Estimates, from a fitted model

Table. ML-estimated thermal conductivity κ [W m⁻¹ K⁻¹].
Nd$_{3}$Al$_{5}$S$_{12}$ (Ia$\bar{3}$d) is 2.14
GeCdPt$_{2}$ is 19.3
Zn$_{0.82}$Mg$_{0.18}$Se is 4.33
Ca$_{3}$BSb$_{3}$ is 1.91
Na$_{2}$ZrSO$_{6}$ is 2.41
EuKO$_{2}$ (R$\bar{3}$m) is 4.22
CsAg$_{9}$Te$_{5}$ is 0.187
SrFPbBiSe$_{3}$ (P4/nmm) is 0.70